# Machine-learning estimates for possibly hypothetical materials (not simulated directly)

BaSrGa4GePd3 (C2/m) / ML-DFT (r2SCAN) / interband ε2 at 2 eV: 15